Estimates for ideal, clean interfaces

ML-r2SCAN+rVV10 run on Nb2B3 (010) on top of CoSi2 (111) finished: ideal work of separation = 4.13 J m-2
ML-r2SCAN+rVV10 run on V3Sb (110) on top of Pt2Ge (10-11) finished: ideal work of separation = 5.09 J m-2
ML-r2SCAN+rVV10 run on PdSi (011) on top of ScB2 (11-20) finished: ideal work of separation = 4 J m-2
ML-r2SCAN+rVV10 run on Os (0001) on top of β-W (111) finished: ideal work of separation = 5.99 J m-2
ML-r2SCAN+rVV10 run on Hf3AlN (001) on top of Sr2TiO4 (110) (remark: this method failed a lab check: work of separation) finished: ideal work of separation = 1.62 J m-2
ML-r2SCAN+rVV10 run on Al (111) on top of NdOBr (001) (remark: this method failed a lab check: work of separation) finished: ideal work of separation = 0.25 J m-2
ML-r2SCAN+rVV10 run on YbHg (110) on top of Ti (10-11) finished: ideal work of separation = 2.59 J m-2
ML-r2SCAN+rVV10 run on Pm-3m YB6(110) on P63/mmc Tm(10-10) finished: ideal work of separation = 3.61 J m-2
ML-r2SCAN+rVV10 run on V3Sb (100) on top of V3Ge (100) finished: ideal work of separation = 4.75 J m-2
ML-r2SCAN+rVV10 run on Ti6O (10-10) on top of Mo5Si3 (100) finished: ideal work of separation = 5.21 J m-2
ML-r2SCAN+rVV10 run on NiB (010) on top of Cu3Sn (001) finished: ideal work of separation = 2.2 J m-2
ML-r2SCAN+rVV10 run on Cmcm SrSn(010) on Fm-3m YB12(111) finished: ideal work of separation = 1.98 J m-2
ML-r2SCAN+rVV10 run on LaS (100) on top of PtGe2 (110) finished: ideal work of separation = 1.63 J m-2
ML-r2SCAN+rVV10 run on WC (11-20) on top of Ca2SnO4 (010) (remark: this method failed a lab check: work of separation) finished: ideal work of separation = 2.59 J m-2
ML-r2SCAN+rVV10 run on SrTl (100) on top of SrRuO3 (010) finished: ideal work of separation = 4.13 J m-2
ML-r2SCAN+rVV10 run on Pt2Ge3 (001) on top of hexagonal Co (0001) finished: ideal work of separation = 2.98 J m-2
ML-r2SCAN+rVV10 run on Fe3Al2Si4 (010) on top of MgS (100) (remark: this method failed a lab check: work of separation) finished: ideal work of separation = 0.66 J m-2
ML-r2SCAN+rVV10 run on Pt (110) on top of Al5C3N (0001) (remark: this method failed a lab check: work of separation) finished: ideal work of separation = 2.93 J m-2
ML-r2SCAN+rVV10 run on BeS (110) on top of LiZnP (110) finished: ideal work of separation = 0.32 J m-2
ML-r2SCAN+rVV10 run on Sb (0001) coating on CaO (110) (remark: this method failed a lab check: a work of adhesion's change between two substrates) finished: ideal work of separation = 0.65 J m-2
ML-r2SCAN+rVV10 run on Pt3Sn (111) coating on Mo-ended Mo3Si (001) (remark: this method has passed no lab check, and failed one on pairs that react) finished: ideal work of separation = 3.6 J m-2
ML-r2SCAN+rVV10 run on RbTmO2 (10-14) on top of K3OI (110) finished: ideal work of separation = 0.28 J m-2
ML-r2SCAN+rVV10 run on Fe(110) on CaZrO3(001) (orthorhombic perovskite structure) (remark: this method failed a lab check: a work of adhesion's change between two substrates) finished: ideal work of separation = 1.66 J m-2
ML-r2SCAN+rVV10 run on W5Si3 (101) on top of LuMg (110) finished: ideal work of separation = 3.33 J m-2